# Neural-network predictions (not calculations)

[ML-DFT (r2SCAN)] Y3NiSr3 in C2/m: C44 = 13.3 GPa
[ML-DFT (r2SCAN)] LaSWSe2 in P4/nmm: C44 = 23.4 GPa